Estimated by a model fitted to DFT

estimated r²SCAN+rVV10 run on BaBr2(001) deposited on Al4C3(0001) finished: work of separation = 0.41 J/m²
estimated r²SCAN+rVV10 run on Nb5N6(10-10) deposited on Cr(110) finished: work of separation = 3.65 J/m²
estimated r²SCAN+rVV10 run on Yb(100) deposited on CaO2(001) (remark: this method failed a lab check: work of separation) finished: work of separation = 7.51 J/m²
estimated r²SCAN+rVV10 run on P63/mmc Pt2Si3(0001) on Pm-3n V3Ge(111) finished: work of separation = 4.47 J/m²
estimated r²SCAN+rVV10 run on Cu(110) deposited on SrV2O6(001) (remark: this method failed a lab check: work of separation) finished: work of separation = 0.99 J/m²
estimated r²SCAN+rVV10 run on P21/c BaO2H2(001) on R-3m RbTmS2(0001) finished: work of separation = 0.66 J/m²
estimated r²SCAN+rVV10 run on WB2(0001) deposited on rhombohedral Al2O3(0001) (remark: this method failed a lab check: work of separation) finished: work of separation = 1.73 J/m²
estimated r²SCAN+rVV10 run on Pr2O2S(0001) deposited on BaH2(001) finished: work of separation = 0.88 J/m²
estimated r²SCAN+rVV10 run on TiSi2(010) [Cmcm] deposited on BaS3(001) (remark: this method failed a lab check: work of separation) finished: work of separation = 2.35 J/m²
estimated r²SCAN+rVV10 run on Cmcm Pd3S(001) on Im-3m Cs(100) finished: work of separation = 1.36 J/m²
estimated r²SCAN+rVV10 run on Pt6Si5(001) deposited on Mg(10-10) finished: work of separation = 2.66 J/m²
estimated r²SCAN+rVV10 run on Ti2AlN(10-10) deposited on Ru(0001) finished: work of separation = 2.93 J/m²
estimated r²SCAN+rVV10 run on TmAu(111) deposited on Sc2Te3(001) (remark: this method failed a lab check: work of separation) finished: work of separation = 1.47 J/m²
estimated r²SCAN+rVV10 run on Ta3B2(111) deposited on AuSn(10-10) finished: work of separation = 3.09 J/m²
estimated r²SCAN+rVV10 run on I41/amd WB(001) on P21/m ZrTe3(001) finished: work of separation = 0.91 J/m²
estimated r²SCAN+rVV10 run on I4/mcm Ta2Si(211) on Pnma ThS2(100) (remark: this method failed a lab check: work of separation) finished: work of separation = 1.83 J/m²
estimated r²SCAN+rVV10 run on Ti3B4(001) deposited on ScVO4(101) (remark: this method failed a lab check: work of separation) finished: work of separation = 2.27 J/m²
estimated r²SCAN+rVV10 run on Pm-3m YPd3(111) on P6/mmm LaCu2(0001) finished: work of separation = 2.83 J/m²
estimated r²SCAN+rVV10 run on KCl(100) deposited on Ba3Nb2O8(0001) finished: work of separation = 0.38 J/m²
estimated r²SCAN+rVV10 run on TiB(210)/Ni(111) interface (remark: this method has passed no lab check, and failed one on pairs that react) finished: work of separation = 4.77 J/m²
estimated r²SCAN+rVV10 run on Pnma PbBi2S4(001) on Fm-3m Na2Se(111) finished: work of separation = 0.35 J/m²
estimated r²SCAN+rVV10 run on TiB(001) deposited on YH2(110) finished: work of separation = 2.07 J/m²
estimated r²SCAN+rVV10 run on Nb2C(100) deposited on Na3As(10-10) (remark: this method failed a lab check: work of separation) finished: work of separation = 1.3 J/m²
estimated r²SCAN+rVV10 run on Cr2AlC(0001) deposited on CoAl(100) finished: work of separation = 5.87 J/m²